Approximate values from a learned model for possibly hypothetical materials

Ca4As2O(001) covered by NaMgAs(001) | ML-r²SCAN+rVV10 (remark: this method failed a lab check) | work per unit area to separate the interface into two free surfaces 0.76 J m-2
MoKSbO6 (001) surface (No. 1), from the bulk band edges | ML-HSE | ionization energy 6.62 eV
AlCd2AgO4 (No. 121), Ni_Al | ML-r²SCAN with HSE06 band edges (remark: further charges may be stable) | transition level ε(0/-1) measured from the VBM 1.57 eV
Na2MnSe3 (P21/c), (10-2) surface | ML-r²SCAN+rVV10 | ionization energy 4.57 eV
RaSrZr2O6 (Cmmm) | ML-HSE | estimated bandgap energy 4.69 eV
Zn2Cu15Sr2 (No. 166) | ML-r²SCAN | elastic shear modulus 38.3 GPa
Ir3SnSr3 (P41), (110) surface | ML-GGA-PBEsol | vacuum work function 2.50 eV
Ag3SbS4 (110) surface (No. 114) | ML-r²SCAN | surface formation energy 0.25 J m-2